Rough figures, taken from calculations and perturbed at random

Calculations on Nb on Hf's site next to a vacancy of Hf in monoclinic HfO2 with approximate HSE06 (remark: the host may rearrange around Nb_Hf–v_Hf(+1); Nb_Hf–v_Hf can rearrange into a lower defect) yield a transition level above valence band (+1/-3) of 2.32 eV.